Properties predicted by machine learning for possibly hypothetical materials (not simulated directly)

ML-r2SCAN+rVV10 with HSE06 band edges run on MgSe2 (100)/PbSe (100) finished: valence offset (film less substrate) = -1.17 eV
ML-r2SCAN with HSE06 band edges run on BaF2 (#136), fluorine-site vacancy (remark: further charges may be stable) finished: transition level above valence band (0/-1) = 7.99 eV
ML-r2SCAN+rVV10 run on BaTbLiTe3 (#63), at 300 K finished: isotopically pure lattice thermal conductivity = 1.78 W/(m K)
ML-r²SCAN run on TaAl3 deposited on diamond (001) finished: interface energy = 4.02 J/m²
ML-r²SCAN run on C26H34Cl2N6O4 (#2) finished: mean lattice thermal conductivity with one isotope of each element at 300 K by the Boltzmann equation in r2SCAN = 1.48 W/(m K)
ML-r²SCAN run on SrClF5 (#2), (100) facet finished: ionization potential = 8.09 eV
ML-HSE06 run on BaAs (I41md) finished: electronic permittivity = 8.5
ML-r2SCAN+rVV10 run on Rh (001)–CoSi (110) (FeSi structure) interface (remark: this method failed a lab check) finished: work of separation = 4.61 J/m²